ML estimates for possibly hypothetical materials (not calculations)

[an ML model of the study of adsorption in HSE06+D4 (starting from r2SCAN's structures)] Pd3Ga(101) slab (P4/mbm): adsorption energy E_ads of OH calculated using HSE06 with the D4 dispersion correction = 0.21 eV
[ML-r²SCAN] Ta2Cr3Si(10-10) slab (P6_3/mmc): energy of hydrogen adsorption with the regularized-restored SCAN (r²SCAN) functional = -1.26 eV
[ML-RPBE] Cs2ScCl5 (P4/mmm), (102) surface: RPBE ΔE_ads(*O) = 2.27 eV
[ML-r²SCAN] Y3Ta4Ti2Ni4W(201) slab (P4mm): energy of carbon adsorption with the regularized-restored SCAN (r²SCAN) functional = 0.43 eV
[ML-RPBE] In3MnGe4 (Pm), (011) surface: RPBE ΔE_ads(*S) = -0.49 eV
[ML-RPBE] Hf2PbSi(10-1) slab (P2_1/m): RPBE ΔE_ads(*H) = -0.16 eV
[ML-RPBE] LuScSi (I4/mmm), (110) surface: *OH adsorption energy ΔE from RPBE = -2.24 eV
[an ML model of the study of adsorption in HSE06+D4 (starting from r2SCAN+rVV10's structures)] BeZn2Si3N6 (Pna21), (010) surface: energy change on sulfur adsorption using the HSE06 hybrid functional with Grimme's D4 dispersion = -0.37 eV
[an ML model of the study of adsorption in HSE06+D4 (starting from r2SCAN's structures)] TaGePd(021) slab (Cmcm): energy change on fluorine adsorption using the HSE06 hybrid functional with Grimme's D4 dispersion = -1.71 eV
[an ML model of the study of adsorption in HSE06 (starting from r2SCAN's structures)] V2Fe(201) slab (P4_2/mnm): E_ads of CO (HSE06) = -2.73 eV
[an ML model of the study of adsorption in HSE06 (starting from r2SCAN's structures)] Ba2LaReO6(100) slab (C2/m): E_ads(H) from HSE06 = -0.42 eV
[ML-RPBE] BaSrHoNbO6 (P-1), (1-12) surface: RPBE ΔE_ads(*N) = 1.73 eV
[ML-RPBE] Ni3As(11-22) slab (P6_322): RPBE ΔE_ads(*H) = -0.53 eV
[an ML model of the study of adsorption in HSE06+D4 (starting from r2SCAN's structures)] Ni5Ir3Pt5Rh3(001) slab (P1): energy change on hydrogen adsorption using the HSE06 hybrid functional with Grimme's D4 dispersion = -0.66 eV
[ML-r²SCAN] Cs2AgSe6(001) slab (P-1): r2SCAN-calculated adsorption energy E_ads for OOH = 4.07 eV
[an ML model of the study of adsorption in HSE06 (starting from r2SCAN's structures)] PaOs3(111) slab (Pm-3m): E_ads(S) from HSE06 = -2.79 eV
[an ML model of the study of adsorption in HSE06+D4 (starting from r2SCAN's structures)] ScTi3Al6Pt6(20-21) slab (P6mm): energy change on hydrogen adsorption using the HSE06 hybrid functional with Grimme's D4 dispersion = -1.04 eV
[ML-r²SCAN] ReNi3(11-26) slab (R-3m): r2SCAN-calculated adsorption energy E_ads for CO = -2.22 eV
[ML-r²SCAN] Pd3O2(11-20) slab (R-3m): energy of hydrogen adsorption with the regularized-restored SCAN (r²SCAN) functional = -0.91 eV
[ML-r²SCAN] Ta2O3F3(111) slab (Pm-3m): energy of sulfur adsorption with the regularized-restored SCAN (r²SCAN) functional = -1.38 eV
[ML-RPBE] BaSr7SiGe7O24(121) slab (Pnma): *CO adsorption energy ΔE from RPBE = -0.44 eV
[ML-RPBE] AlSb(11-22) slab (P6_3/mmc): *OH adsorption energy ΔE from RPBE = -1.11 eV
[ML-RPBE] La2Ni2Cu(101) slab (Cmcm): RPBE ΔE_ads(*Cl) = -2.46 eV
[ML-r²SCAN] CuAg3(112) slab (I4/mmm): r2SCAN-calculated adsorption energy E_ads for OH = 0.15 eV
[ML-RPBE] MnBi2(100) slab (I4/mcm): RPBE ΔE_ads(*C) = 3.72 eV
[an ML model of the study of adsorption in HSE06 (starting from r2SCAN+rVV10's structures)] Mn2Ni5Sn (Pbam), (041) surface: E_ads of CO (HSE06) = -1.78 eV
[ML-RPBE] TiAl3Ge2(100) slab (F-43m): *OH adsorption energy ΔE from RPBE = -1.01 eV
[ML-RPBE] La3PtSi3 (C2/m), (311) surface: RPBE ΔE_ads(*C) = 2.14 eV
[ML-BEEF-vdW, on RPBE's structures] Nb4CN2(21-1) slab (C2/m): energy of adsorption Ead of oxygen at the BEEF-vdW level = -2.01 eV
[ML-r²SCAN] Ca2Pt7In12(10-10) slab (P-6): energy of chlorine adsorption with the regularized-restored SCAN (r²SCAN) functional = -1.95 eV
[an ML model of the study of adsorption in HSE06+D4 (starting from r2SCAN's structures)] Cr2Al4SiB2(100) slab (Cmmm): adsorption energy E_ads of CO calculated using HSE06 with the D4 dispersion correction = -1.77 eV
[ML-RPBE] ZrCu6Ga2(112) slab (P4/mmm): *OH adsorption energy ΔE from RPBE = -0.84 eV